Estimated by a model fitted to DFT

P63mc MoN (10-10) on top of C2/m BiSe2 (100) by ML-predicted r2SCAN+rVV10 (remark: this method failed a lab check: work of separation) → work per unit area to separate the interface into two free surfaces 1.73 J/m2
Pm-3m LaMg (110) on top of Fddd Ag2SO4 (011) by ML-predicted r2SCAN+rVV10 (remark: this method failed a lab check: work of separation) → work per unit area to separate the interface into two free surfaces 2.71 J/m2
Fm-3m MgS (100) on top of I4/mmm Ba2ZrO4 (001) by ML-predicted r2SCAN+rVV10 → work per unit area to separate the interface into two free surfaces 0.54 J/m2
P63/mmc Zn(0001) on R-3m RbLuSe2(10-14) by ML-predicted r2SCAN+rVV10 (remark: this method failed a lab check: work of separation) → work per unit area to separate the interface into two free surfaces 0.49 J/m2
film of Mo (110) on scheelite-structured CaMoO4 (001) by ML-predicted r2SCAN+rVV10 (remark: this method failed a lab check: a work of adhesion's change between two substrates) → reversible work per unit area to separate the interface into two free surfaces 1.75 J/m2
P21/m HfTe3 (001) on top of Pnma Sn2S3 (001) by ML-predicted r2SCAN+rVV10 (remark: this method failed a lab check: work of separation) → work per unit area to separate the interface into two free surfaces 0.28 J/m2
Pm-3m Ni3Si (100) on top of P-3m1 Ni2In3 (01-11) by ML-predicted r2SCAN+rVV10 → work per unit area to separate the interface into two free surfaces 3.14 J/m2
Pm-3m NbIr3(111) on Pm-3m ScAl3(100) by ML-predicted r2SCAN+rVV10 → work per unit area to separate the interface into two free surfaces 4.7 J/m2
Fm-3m MgO (100) on top of R3c BaB2O4 (11-20) by ML-predicted r2SCAN+rVV10 → work per unit area to separate the interface into two free surfaces 0.8 J/m2
Fm-3m NbC(100) on P4/mmm K2PtCl4(001) by ML-predicted r2SCAN+rVV10 (remark: this method failed a lab check: work of separation) → work per unit area to separate the interface into two free surfaces 0.29 J/m2
film of Ir (001) on Si-terminated caesium chloride-structured RuSi (111) by ML-predicted r2SCAN+rVV10 (remark: this method has passed no lab check, and failed one on pairs that react) → reversible work per unit area to separate the interface into two free surfaces 4.87 J/m2
Fd-3m Fe3O4(111) on Fm-3m TbTe(100) by ML-predicted r2SCAN+rVV10 → work per unit area to separate the interface into two free surfaces 1.91 J/m2
film of Ni (001) on Al-terminated 312 MAX-structured Ti3AlC2 (0001) by ML-predicted r2SCAN+rVV10 (remark: this method has passed no lab check, and failed one on pairs that react) → reversible work per unit area to separate the interface into two free surfaces 4.55 J/m2
P3121 IrGe4 (0001) on top of I4/mmm WSi2 (110) by ML-predicted r2SCAN+rVV10 → work per unit area to separate the interface into two free surfaces 2.93 J/m2
P63/mmc Mg(10-11) on Fm-3m CoSi2(111) by ML-predicted r2SCAN+rVV10 → work per unit area to separate the interface into two free surfaces 2.14 J/m2
P4/mmm Ca3BN3 (110) on top of Fm-3m MgS (100) by ML-predicted r2SCAN+rVV10 → work per unit area to separate the interface into two free surfaces 0.76 J/m2